ML-r2SCAN+rVV10 gives CaTiO3(100) (Pnma) on top of BaSnO3(110) (Pm-3m) an interface dipole potential step ΔV of -0.1 eV.
ML-r2SCAN+rVV10 gives Pm-3m ScPt(110) on P4/nmm CaHCl(001) an interface dipole potential step ΔV of 0.5 eV.
ML-r2SCAN+rVV10 predicts that TiN(100) (Fm-3m) on top of LaCuOSe(102) (P4/nmm) has an interface dipole potential step ΔV of -0.1 eV.
ML-r2SCAN+rVV10 predicts that TiO2(112) (I4_1/amd) on top of HgAs4(100) (P4_12_12) has an interface dipole potential step ΔV of 0.6 eV.
ML-r2SCAN+rVV10 predicts that Ti8C5(01-12) (R-3m) on top of BeS(111)B (F-43m) has an interface dipole potential step ΔV of -0.5 eV.
ML-r2SCAN+rVV10 predicts that KTaO3(100) (Pm-3m) on top of ZnSe(110) (F-43m) has an interface dipole potential step ΔV of -3.0 eV.
ML-r2SCAN+rVV10 gives CuTe(001) (Pmmn) on top of RuAl2(001) (Fddd) an interface dipole potential step ΔV of 0.2 eV.
ML-r2SCAN+rVV10 gives TaIr3(110) (Pm-3m) on top of LiO(0001) (P6_3/mmc) an interface dipole potential step ΔV of 1.7 eV.
ML-r2SCAN+rVV10 gives AlN(0001)B (P6_3mc) on top of Te(10-10) (P3_121), coincidence cell 2 an interface dipole potential step ΔV of -0.2 eV.
ML-r2SCAN+rVV10 gives AgScSe2(10-12) (P-3m1) on top of K2Se3(010) (Cmc2_1) an interface dipole potential step ΔV of 1.8 eV.
ML-r2SCAN+rVV10 predicts that MnGa(001) (P4/mmm) on top of Si(100) (Fd-3m), coincidence cell 2 has an interface dipole potential step ΔV of -0.7 eV.
ML-r2SCAN+rVV10 predicts that SnO2(100) (P4_2/mnm) on top of FeF2(110) (P4_2/mnm) has an interface dipole potential step ΔV of 1.2 eV.